Surrogate-model predictions

{"formula": "film of cubic YAg(100) on orthorhombic Pt3Ge2(100)", "xc": "ML-r2SCAN+rVV10", "work of separation [J/m²]": 4.81}
{"formula": "I4/mmm TiH2(101) on Fd-3m LaMg2(111)", "xc": "ML-r2SCAN+rVV10", "work of separation [J/m²]": 1.78}
{"formula": "film of W(111) [Im-3m] on rhombohedral Ba2NF(01-12)", "xc": "ML-r2SCAN+rVV10", "remark": "this method failed a lab check: work of separation", "work of separation [J/m²]": 1.72}
{"formula": "C2/c Cu6Sn5(110) on Im-3m Ta(100)", "xc": "ML-r2SCAN+rVV10", "work of separation [J/m²]": 3.6}
{"formula": "film of cubic HgPo(110) on tetragonal Ni3P(110)", "xc": "ML-r2SCAN+rVV10", "work of separation [J/m²]": 1.74}
{"formula": "film of cubic CoSi(111) on rhombohedral RbLaO2(0001)", "xc": "ML-r2SCAN+rVV10", "remark": "this method failed a lab check: work of separation", "work of separation [J/m²]": 0.65}
{"formula": "film of tetragonal IrO2(100) on tetragonal BaAu2O4(112)", "xc": "ML-r2SCAN+rVV10", "remark": "this method failed a lab check: work of separation", "work of separation [J/m²]": 1.93}
{"formula": "P-31m Ta2N(11-2-1) on P4/mmm NbIr(101)", "xc": "ML-r2SCAN+rVV10", "work of separation [J/m²]": 4.61}
{"formula": "film of cubic Ni(111) on tetragonal Zr2Si(101)", "xc": "ML-r2SCAN+rVV10", "work of separation [J/m²]": 3.78}
{"formula": "film of hexagonal WS2(0001) on tetragonal AgAlTe2(103)", "xc": "ML-r2SCAN+rVV10", "work of separation [J/m²]": 0.22}
{"formula": "Pm-3m YbPd(111) on P63mc CdSe(10-10)", "xc": "ML-r2SCAN+rVV10", "remark": "this method failed a lab check: work of separation", "work of separation [J/m²]": 1.75}
{"formula": "film of cubic NdCd(110) on tetragonal W2B(101)", "xc": "ML-r2SCAN+rVV10", "work of separation [J/m²]": 3.3}
{"formula": "film of hexagonal Mg(10-11) on cubic V(110)", "xc": "ML-r2SCAN+rVV10", "work of separation [J/m²]": 2.59}
{"formula": "film of cubic Co2MnSi(211) on tetragonal La2BiO2(103)", "xc": "ML-r2SCAN+rVV10", "work of separation [J/m²]": 1.84}
{"formula": "film of Pt(001) on Ta-terminated 211 MAX-type Ta2AlC(0001)", "xc": "ML-r2SCAN+rVV10", "remark": "this method has passed no lab check, and failed one on pairs that react", "work of separation [J/m²]": 6.72}
{"formula": "film of orthorhombic SrRuO3(100) on cubic KBr(110)", "xc": "ML-r2SCAN+rVV10", "remark": "this method failed a lab check: work of separation", "work of separation [J/m²]": 0.53}
{"formula": "film of hexagonal V2GaC(0001) on cubic HfO2(110)", "xc": "ML-r2SCAN+rVV10", "remark": "this method failed a lab check: work of separation", "work of separation [J/m²]": 2.56}
{"formula": "film of tetragonal Cr5B3(101) on cubic YRh2(110)", "xc": "ML-r2SCAN+rVV10", "work of separation [J/m²]": 4.78}
{"formula": "Pm-3m Sc3InN(100) on I41md NbP(101)", "xc": "ML-r2SCAN+rVV10", "work of separation [J/m²]": 3.21}
{"formula": "film of tetragonal Cr5B3(001) on orthorhombic Ru5Si3(010)", "xc": "ML-r2SCAN+rVV10", "work of separation [J/m²]": 5.61}
{"formula": "film of hexagonal Co(10-10) on orthorhombic Ti6Ge5(011)", "xc": "ML-r2SCAN+rVV10", "work of separation [J/m²]": 3.94}
{"formula": "film of Hf(0001) on rock salt-type TiC(001)", "xc": "ML-r2SCAN+rVV10", "remark": "this method has passed no lab check, and failed one on pairs that react", "work of separation [J/m²]": 3.53}
{"formula": "film of cubic HoAs(100) on cubic Si(100)", "xc": "ML-r2SCAN+rVV10", "remark": "this method failed a lab check: work of separation", "work of separation [J/m²]": 1.37}
{"formula": "film of hexagonal Mg(0001) on orthorhombic ThS2(001)", "xc": "ML-r2SCAN+rVV10", "remark": "this method failed a lab check: work of separation", "work of separation [J/m²]": 0.84}